## RbInI4 in R3c
ML-r²SCAN+rVV10 results
energy of formation: -1.00 eV per atom